Estimates, from a fitted model

Columns: ML-estimated static dielectric constant; ML-estimated bulk modulus K [GPa]; ML-estimated formation enthalpy [eV/atom]; ML-estimated band gap [eV]
cubic Gd2FeSbO7 (Fd-3m) is 20.9 186 -2.7 2.5
KBa6TaSn2O5 is 17.9 49.5 -2.1 0.77
Ge4Te3S is 81 36.6 -0.23 0.66
SrTi0.45Hf0.55O3 is 57 157 -3.6 3.5
Mg2Zn2As2H12O15 is 6.8 53 -1.5 5.1
LiCo2As3O10 is 9.0 88 -1.6 3.4
Er0.97Ca0.03MnO3 is 17.4 176 -3.0 1.3
Mn0.8Zn0.2O is 16.7 142 -2.0 3.3
NaTaN2 is 53 138 -1.1 2.1
SrScPO (P63mc) is 17.8 82 -2.5 1.9
Ba2Y0.85Ga0.15NbCe0.016O6.032 is 39.4 146 -3.4 3.8
BiTiTaO6 is 106 127 -2.6 3.2
Nb0.48Ta0.52AgO3 is 409 154 -2.2 2.8
Y2Nd2Fe2O9 is 19.9 149 -3.1 2.2
CeInTaO6 is 26.2 162 -3.0 3.1
rhombohedral Ca3PrP3O12 (R-3) is 10.4 101 -3.3 7.0